Calculated results with some random noise added

Within approximate HSE06, scandium replacing a hafnium atom beside magnesium at a hafnium site in HfO2 [Pca21] is found to have a position of the -1/-3 level above the VBM of 1.49 eV.